These calculated values have been blurred a little, so none is exact.

Going by approximate r2SCAN+rVV10, the W_sep for the ScAlN2(110) [wurtzite (10-10)]/AgInSe2(110) interface should be 1.08 J/m².
Approximate HSE06 puts the metastable (2−/3−) defect level above the top of the valence band for a vacant Zr site neighboring a Hf substitutional on Zr in m-ZrO2 (remark: Hf_Zr–v_Zr can rearrange into a lower defect) at 2.88 eV.
With exchange and correlation described by approximate r²SCAN, the (6+/4+) defect level above the top of the valence band for a vacant O site neighboring a S substitutional on O in beta-Ga2O3 (remark: S_O–v_O(+6) may not be converged; the host may rearrange around S_O–v_O(+6)) is -0.18 eV.
What does approximate r2SCAN+rVV10 with HSE06 band edges give for the valence band offset (SnS relative to MoSi2N4) of MoSi2N4/SnS bilayer (remark: this method failed a lab check: barrier for holes)? about 0.94 eV.
The approximate HSE06 result for the (0/−) defect level below the bottom of the conduction band of a vacant In site neighboring a Si substitutional on In in CuAu-type In0.5Ga0.5As (ordered mixed crystal) is about 0.57 eV.
For diffusion of the In_Ag-Va_Ag complex in Ag, the approximate r²SCAN solute-vacancy binding energy (positive when binding is favorable) is about 0.07 eV.
Going by approximate r²SCAN, the migration energy along [0 0 1] for Au hopping between interstitial positions in polar orthorhombic HfO2 (Pca21, q=+3) should be 1.98 eV.
Going by approximate r²SCAN, the partitioning energy (bulk In0.5Al0.5P minus bulk In0.5Ga0.5P) for scandium incorporated on aluminum, gallium or indium sites at the interface between In0.5Al0.5P and the In0.5Ga0.5P(001) substrate (1.55×10¹⁴/cm²) should be about -0.01 eV.
The table lists the approximate r2SCAN+rVV10 with HSE06 band edges conduction band offset (SnSb2Te4 relative to NiTiO3) for a SnSb2Te4(0001)/NiTiO3(0001) stack as -3.10 eV.
We report the approximate HSE06 Eb (energy cost of separating the pair) for Ti_Si× + Va_Si× ⇌ (Ti_Si-Va_Si)× for Ti on Si's site next to a vacancy of Si in 4H-SiC (P63mc) (remark: Ti_Si–v_Si(0) can rearrange into a lower defect; Ti_Si–v_Si can rearrange into a lower defect; v_Si can rearrange into a lower defect) as about -0.61 eV.
The Eb (energy cost of separating the pair) for neutral pair from neutral constituents that approximate HSE06 assigns to a Ti substitutional on Hf neighboring a Ca substitutional on Hf in monoclinic HfO2 (P21/c) (remark: the host may rearrange around Ca_Hf–Ti_Hf(0); the host may rearrange around Ca_Hf(0)) is 0.56 eV.
At the approximate r²SCAN level, the (3+/2+) defect level above the top of the valence band for a W substitutional on In in bixbyite In2O3 (Ia-3) (remark: at or just beyond a band edge in HSE06) is about 1.9 eV.
